These calculated values have been blurred a little, so none is exact

Formula	Case	Functional	(+/-) transition level above the valence band [eV]
hafnon (hafnium(IV) silicate)	(V_{O} + N_{O}) complex	approximate DFT-HSE06	3.64